silver terbium telluride (AgTbTe2) [Pm, no. 6] by ML-r2SCAN+rVV10 (remark: without LO-TO splitting) -> highest optical phonon frequency at Γ 151 cm⁻¹
La-Pt-Zn compound LaPt2Zn4 [P42/mnm, no. 136], neutral Va_Zn, Zn-rich regime by ML-DFT-PBEsol -> formation energy 1.25 eV
Si-Al-Sc-O-N glass (cation ratio Si:Al:Sc = 38:32:30, N/(N+O) = 0.34) by ML-DFT-r2SCAN (remark: a learned potential made the glass) -> predicted energy gap including band tails 3.11 eV
Ba4TeS3 [Pm-3m, no. 221] by ML-DFT-HSE06 -> predicted energy gap 2.59 eV